Machine-learning estimates, not calculations

corundum (Al2O3), complex formed by a substitutional Hf impurity at the Al site and interstitial C by estimated HSE06 (remark: shallow levels aren't counted) => E_c − ε(−/0) 3.28 eV
GaAs, complex formed by a Ga antisite on the As site and a substitutional Sr impurity at the Ga site by ML-predicted HSE06 (remark: shallow levels aren't counted) => E_c − ε(2−/−) 0.28 eV
C (Fd-3m), complex formed by a substitutional As dopant and a substitutional H dopant by estimated HSE06 (remark: shallow levels aren't counted) => E_c − ε(2−/0) 1.82 eV
alpha-quartz SiO2 (P3_221), complex formed by a substitutional Re impurity at the Si site and a vacant O site by ML-predicted HSE06 (remark: shallow levels aren't counted) => E_c − ε(−/0) 1.87 eV
monoclinic ZrO2 (P2_1/c), complex formed by a substitutional Si impurity at the Zr site and a substitutional Zn impurity at the Zr site by ML-HSE06 (remark: shallow levels aren't counted) => E_c − ε(3−/2−) 0.08 eV
cubic In2O3, complex formed by a substitutional Hf impurity at the In site and a vacant In site by surrogate HSE06 (remark: shallow levels aren't counted) => E_c − ε(2−/+) 0.86 eV
Ge, complex formed by a substitutional P dopant and a substitutional Te dopant by ML-predicted HSE06 (remark: shallow levels aren't counted) => E_c − ε(+/2+) 0.6 eV
2H-WSe2, complex formed by a substitutional Cd impurity at the W site and a substitutional Re impurity at the W site by ML-estimated HSE06 (remark: shallow levels aren't counted) => E_c − ε(−/0) 1.1 eV
beta-Si3N4 (P6_3/m), complex formed by a substitutional Ag impurity at the Si site and a substitutional Ba impurity at the Si site by estimated HSE06 (remark: shallow levels aren't counted) => E_c − ε(4−/3−) 2.38 eV
wurtzite AlN (P63mc), P on Al's site next to Ti on Al's site by ML-HSE06 (remark: shallow levels aren't counted) => E_c − ε(2+/3+) 3.26 eV
ferroelectric orthorhombic HfO2, complex formed by a substitutional S impurity at the O site and a substitutional Zr impurity at the Hf site by estimated HSE06 (remark: shallow levels aren't counted) => E_c − ε(4+/6+) 5.13 eV
monoclinic Ga2O3, complex formed by a substitutional Ca impurity at the Ga site and a substitutional Re impurity at the Ga site by ML-estimated HSE06 (remark: shallow levels aren't counted) => E_c − ε(2+/3+) 2.98 eV
cuprite Cu2O, complex formed by a substitutional C impurity at the O site and a substitutional P impurity at the O site by surrogate HSE06 (remark: shallow levels aren't counted) => E_c − ε(0/+) 1.44 eV
beta-SiC, complex formed by a substitutional B impurity at the Si site and interstitial O by ML-HSE06 (remark: shallow levels aren't counted) => E_c − ε(0/+) 1.53 eV
rhombohedral perovskite AlLaO3, complex formed by a substitutional As impurity at the La site and a substitutional Nb impurity at the Al site by ML-estimated HSE06 (remark: shallow levels aren't counted) => E_c − ε(4−/3−) 0.35 eV
diamond cubic Si (Fd-3m), Pt on Si's site next to interstitial Co by estimated HSE06 (remark: shallow levels aren't counted) => E_c − ε(0/+) 0.66 eV